# Values estimated by a neural network

Calculations on Sc$_{2}$Ga$_{2}$Cu$_{4}$Pd (space group P4$_{2}$/mnm, #136) with ML-DFT (r2SCAN) yield a bare conduction-electron plasma energy E$_{p}$ of 4.23 eV.
Calculations on La$_{4}$DyV$_{2}$Ga$_{4}$Ag$_{3}$ (space group I4/mmm, #139) with ML-DFT (r2SCAN) yield a bare conduction-electron plasma energy E$_{p}$ of 2.15 eV.
Calculations on SrMg2In9 (space group P4/mmm) with ML-DFT (r2SCAN) yield a bare conduction-electron plasma energy E$_{p}$ of 6.65 eV.
With ML-r2SCAN+rVV10, we obtain for Sn4BiTe2 (space group C2/m) a bare conduction-electron plasma energy E$_{p}$ of 3.89 eV.
With ML-DFT (r2SCAN), we obtain for Hf$_{6}$Nb$_{6}$Al$_{10}$InSn (space group P4mm, #99) a bare conduction-electron plasma energy E$_{p}$ of 3.06 eV.
With ML-DFT (r2SCAN), we obtain for La$_{2}$TaIr$_{3}$ (space group R$\bar{3}$m, #166) a bare conduction-electron plasma energy E$_{p}$ of 4.70 eV.
Calculations on Sc$_{2}$MgMo (space group Cmmm, #65) with ML-DFT (r2SCAN) yield a bare conduction-electron plasma energy E$_{p}$ of 3.81 eV.
With ML-r2SCAN+rVV10, we obtain for Sn$_{2}$Po$_{3}$S (space group C222, #21) a bare conduction-electron plasma energy E$_{p}$ of 1.78 eV.
Calculations on Ti$_{3}$Rh$_{4}$Sn (space group R$\bar{3}$m, #166) with ML-DFT (r2SCAN) yield a bare conduction-electron plasma energy E$_{p}$ of 2.75 eV.
Calculations on Mn3Fe (space group Imm2) with ML-DFT (r2SCAN) yield a bare conduction-electron plasma energy E$_{p}$ of 3.13 eV.
Calculations on CaYOs$_{4}$ (space group Pmma, #51) with ML-DFT (r2SCAN) yield a bare conduction-electron plasma energy E$_{p}$ of 3.65 eV.
Calculations on Zn$_{4}$Au$_{3}$Ge (space group I4/mmm, #139) with ML-DFT (r2SCAN) yield a bare conduction-electron plasma energy E$_{p}$ of 7.48 eV.
With ML-DFT (r2SCAN), we obtain for Au5AlBi (space group P4/mmm) a bare conduction-electron plasma energy E$_{p}$ of 6.25 eV.
Calculations on Ca$_{2}$Al$_{12}$Si$_{7}$ (space group Cmm2, #35) with ML-DFT (r2SCAN) yield a bare conduction-electron plasma energy E$_{p}$ of 3.56 eV.
With ML-DFT (r2SCAN), we obtain for Hf8NiIr3 (space group C222) a bare conduction-electron plasma energy E$_{p}$ of 2.44 eV.
Calculations on BaLa$_{5}$Zn$_{6}$ (space group P6$_{3}$/m, #176) with ML-DFT (r2SCAN) yield a bare conduction-electron plasma energy E$_{p}$ of 2.68 eV.